crystal, space group, functional, ionization energy [eV]
triclinic H₈C₆N₂O₃(010), "P1̄, triclinic", ML-r²SCAN+rVV10, 5.64